Compound  Theory  Remark  Formation energy [eV per atom]
amorphous Hf50As9Sb18Te23  ML-r2SCAN+rVV10  a learned potential made the glass  -0.57